Rough figures, taken from calculations and perturbed at random

HfO2 (space group Pca21), 1NN complex of Zr substituting for Hf with a single C atom replacing O
functional: approximate HSE06
pair binding energy (C_O(+3) + Zr_Hf(0) → C_O–Zr_Hf(+3)): -0.58 eV